Hg3Se2Cl2 [I213]; ML-r2SCAN and r2SCAN+rVV10; electronic permittivity 5.5
ordered Zn₀.₅Hg₀.₅P₂S₄ [Pna2₁, no. 33]; ML-r2SCAN and r2SCAN+rVV10; electronic permittivity 6.5
Lu₃Al₃VBi₃O₁₆ [C2/m, no. 12]; ML-r²SCAN; electronic permittivity 4.7
Cs₂CdSnSe₄ [Cmm2, no. 35]; ML-r²SCAN; electronic permittivity by r2SCAN 4.7